Estimates, from a fitted model

Table. ML-estimated formation enthalpy [eV atom⁻¹].
HOSc = -2.46
AsCaK3O5 = -2.21
DySe = -2.08
Cs2NaO4P = -2.49
DyFeS3 = -1.45
SrCe0.9Y0.1O2.975 = -3.53
FeNi2Br6 = -0.74
AsNa = -0.40
ZrCl1.86Br1.24 = -1.86
S3Sn = -0.49
LaAl0.58Zn2.42 = -0.42
hexagonal Rh3Zr5 (P6_3/mcm, No. 193) = -0.68
BrCeO = -3.29
RbAlH2CO5 = -2.05
HfO4Zn2 = -2.68
AuGe4 = 0.05
Al1.58Ni0.42P2S6 = -0.71
HOSb = -0.75
Cu2S3 = -0.20
LuO3Rh0.7Eu0.3 = -2.84
B12Nb = -0.19
H2N2NiO7 = -0.62
BiO8RbS2 = -1.66
ScBr3 (scandium bromide) = -1.99